Estimates, from a fitted model

Columns: ML-estimated electron affinity χ [eV]; ML-estimated static permittivity; ML-estimated highest phonon frequency [cm^-1]
dicesium selenide: 0.47 7.3 100
Rb6Mn3Sn3Os2S16: 3.59 9.8 410
Tl2S3: 3.64 23.8 390
Sn2Te8Zr3: 4.47 44.5 200
Li0.99Na0.01Eu4C3I3N6: 2.97 9.4 1400
H8PtC6N4Br0.16Cl3.84: 3.81 3.84 3300
CLi6NSnBr3: 2.58 10.0 1100
CdGaSbSe: 4.14 12.8 230